Estimated by a model fitted to DFT

- baddeleyite (ZrO2), Li_Zr-Na_Zr complex: ML-predicted HSE06 binding energy of the neutral pair 2.04 eV